Estimated by a model fitted to DFT

Q: What does ML-predicted HSE06 give for the Ga_Zn-Cr_i complex in wurtzite ZnO (remark: shallow levels aren't counted)?
A: The ε(+2/+1) measured down from the conduction band edge is 0.76 eV.

Task: estimate the ML-predicted HSE06 result for the Si_Al substitutional defect with the Sr-on-Al substitution as its nearest neighbour in zinc-blende AlAs.
Answer: binding energy of the pair in charge state +2 0.02 eV

Task: estimate the ML-r2SCAN result for Mn_i, q = +3 in LaAlO3 [R-3c] (rhombohedral).
Answer: migration barrier 1.53 eV

Task: estimate the estimated HSE06 result for one Cl atom in an interstitial position and Ta at a site normally held by Ge side by side in rutile GeO2 [P42/mnm] (remark: shallow levels aren't counted).
Answer: transition level above valence band (+2/0) 2.54 eV

Task: estimate the estimated HSE06 result for a Cl atom occupying an O site next to the Be vacancy in wurtzite BeO [P63mc] (remark: shallow levels aren't counted).
Answer: thermodynamic charge transition level (+1/0) from the valence band 1.93 eV

Task: estimate the estimated HSE result for vanadium in an interstitial position adjacent to vanadium in an interstitial position in monoclinic HfO2 [P2_1/c].
Answer: binding energy E_b for (vanadium_i-vanadium_i)′′ formed from vanadium_i′ + vanadium_i′ (> 0 is attractive) 0.88 eV

Task: estimate the surrogate HSE06 result for Mg occupying one Si site next to an interstitial Cu atom in α-quartz SiO2 (remark: shallow levels aren't counted).
Answer: transition level for +1/0 relative to the VBM 2.43 eV

Task: estimate the surrogate HSE06 result for Cl on O's site next to a vacancy of O in bixbyite In2O3 (remark: shallow levels aren't counted).
Answer: energy of the +2/+1 transition above the valence band top 2.42 eV

Task: estimate the estimated HSE06 result for the Be_Al-C_Al pair in alpha-Al2O3 [R-3c].
Answer: equilibrium binding energy at the valence band's top -0.04 eV

Task: estimate the estimated HSE06 result for the Y_Ga-V_Ga pair in monoclinic Ga2O3 (remark: shallow levels aren't counted).
Answer: 0/-1 level below the conduction band minimum 2.61 eV

Q: What does ML-predicted HSE06 give for Ga on Hf's site next to Li on Hf's site in Hf0.5Zr0.5O2 in hafnia's polar orthorhombic form, with Hf and Zr in alternate (001) planes (remark: shallow levels aren't counted)?
A: The transition level above valence band (0/-1) is 1.14 eV.

Q: What does estimated HSE06 give for a complex of an extra, interstitial Cl atom and a F interstitial in C [Fd-3m] (remark: shallow levels aren't counted)?
A: The transition level above valence band (0/-1) is 4.14 eV.

Task: estimate the surrogate r2SCAN result for interstitial Ru with charge +4 in wurtzite AlN.
Answer: energy barrier for diffusion (excluding formation) 3.01 eV

Q: What does estimated HSE06 give for Br on the As sublattice in the first coordination shell of the F-on-As substitution in zinc-blende GaAs [F-43m] (remark: shallow levels aren't counted)?
A: The (+4/+2) level measured from the valence band maximum is 0.05 eV.

Q: What does estimated HSE06 give for the H_i defect paired with C occupying one Mg site at nearest-neighbour distance in rock-salt MgO?
A: The E_B (neutral) is 4.23 eV.

Task: estimate the ML-predicted r2SCAN result for the Cr interstitial with charge 0 in tetragonal ZrO2.
Answer: diffusion barrier 1.87 eV